Surrogate-model predictions

{"compound": "NaCl-type LiI(111) deposited on hexagonal WS2(0001)", "method": "ML-predicted r2SCAN+rVV10", "work of separation [J m⁻²]": 0.3}